{"formula": "Pd3Sn (110) [Pm-3m]/Y3TaO7 (100) [C222_1] junction, lattice match 3", "xc": "ML-r2SCAN+rVV10", "remark": "this method failed a lab check", "ideal work of separation (W_sep) [J/m2]": 1.51}
{"formula": "Al2O3 (0001) [R-3c]/BiO2 (100) [C2/c] junction", "xc": "ML-r2SCAN+rVV10", "remark": "this method failed a lab check", "ideal work of separation (W_sep) [J/m2]": 1.38}